Surrogate-model predictions

Crystal & Method & Remark & Result \\
\hline
film of hexagonal WC (10$\bar{1}$1) on tetragonal Pd$_4$S (110) & ML-predicted r²SCAN+rVV10 & - & work of separation (WoS) 4.53 J/m² \\
film of orthorhombic V$_6$Si$_5$ (011) on cubic HfW$_2$ (110) & ML-predicted r²SCAN+rVV10 & - & work of separation (WoS) 4.82 J/m² \\
Pm-3m VIr3(110) on Fm-3m TiN(100) & ML-predicted r²SCAN+rVV10 & - & work of separation (WoS) 2.98 J/m² \\
film of NaCl-type InTe (111) on trigonal CaCd$_2$P$_2$ (10$\bar{1}$1) & ML-predicted r²SCAN+rVV10 & this method failed a lab check: work of separation & work of separation (WoS) 0.59 J/m² \\
P63/mmc Dy(10-11) on Fm-3m BaF2(111) & ML-predicted r²SCAN+rVV10 & this method failed a lab check: work of separation & work of separation (WoS) 0.85 J/m² \\
Pm-3m Ni3Si(100) on Im-3m V(100) & ML-predicted r²SCAN+rVV10 & - & work of separation (WoS) 4.95 J/m² \\
film of face-centered cubic Pb (111) on pyrochlore Bi$_2$Ir$_2$O$_7$ (111) & ML-predicted r²SCAN+rVV10 & - & work of separation (WoS) 1.46 J/m² \\
Fd-3m Ti2C(110) on Fddd SrN6(011) & ML-predicted r²SCAN+rVV10 & this method failed a lab check: work of separation & work of separation (WoS) 3.16 J/m² \\
Ce (111) in contact with rock salt-structured TaN (110) & ML-predicted r²SCAN+rVV10 & this method has passed no lab check, and failed one on pairs that react & interfacial cleavage energy 3.88 J/m² \\
film of rutile-type RuO$_2$ (110) on orthorhombic NiSi (001) & ML-predicted r²SCAN+rVV10 & - & work of separation (WoS) 2.76 J/m² \\
film of cubic V$_3$Ge (100) on tetragonal BaZrN$_2$ (001) & ML-predicted r²SCAN+rVV10 & this method failed a lab check: work of separation & work of separation (WoS) 1.74 J/m² \\
Pm-3m ZrRh3(111) on R-3 ZnSnF6(01-12) & ML-predicted r²SCAN+rVV10 & this method failed a lab check: work of separation & work of separation (WoS) 0.96 J/m² \\
film of CuAu-I-type MnPt (001) on cubic C (100) & ML-predicted r²SCAN+rVV10 & this method failed a lab check: work of separation & work of separation (WoS) 5.15 J/m² \\
film of cubic Ca (111) on rhombohedral PdCoO$_2$ (0001) & ML-predicted r²SCAN+rVV10 & - & work of separation (WoS) 5.23 J/m² \\
film of rhombohedral Ni$_3$Se$_2$ (10$\bar{1}$1) on orthorhombic Rb$_2$P$_3$ (111) & ML-predicted r²SCAN+rVV10 & this method failed a lab check: work of separation & work of separation (WoS) 0.58 J/m² \\
film of cubic Ir (111) on α-W (110) & ML-predicted r²SCAN+rVV10 & - & work of separation (WoS) 6.13 J/m² \\
film of cubic ZrMo$_2$ (111) on monoclinic Nb$_2$Se (100) & ML-predicted r²SCAN+rVV10 & - & work of separation (WoS) 3.13 J/m² \\
film of tetragonal MoO$_2$ (001) on tetragonal TiAl$_3$ (001) & ML-predicted r²SCAN+rVV10 & - & work of separation (WoS) 2.9 J/m² \\
Im-3m Ta(110) on Fd-3m Mg2GeO4(110) & ML-predicted r²SCAN+rVV10 & this method failed a lab check: work of separation & work of separation (WoS) 2.8 J/m² \\
film of orthorhombic ZrSi (010) on tetragonal NbPd$_3$ (001) & ML-predicted r²SCAN+rVV10 & - & work of separation (WoS) 4.93 J/m² \\
film of hexagonal Hf (0001) on cubic FeS$_2$ (100) & ML-predicted r²SCAN+rVV10 & this method failed a lab check: work of separation & work of separation (WoS) 3.34 J/m² \\
film of monoclinic InNbO$_4$ (110) on yellow TlI (001) & ML-predicted r²SCAN+rVV10 & - & work of separation (WoS) 0.55 J/m² \\
Y (0001) in contact with B-terminated MgB$_2$ (10$\bar{1}$4) & ML-predicted r²SCAN+rVV10 & this method has passed no lab check, and failed one on pairs that react & interfacial cleavage energy 2.87 J/m² \\
Pb (001) in contact with Sn-terminated Ti$_2$SnC (0001) & ML-predicted r²SCAN+rVV10 & this method has passed no lab check, and failed one on pairs that react & interfacial cleavage energy 1.1 J/m² \\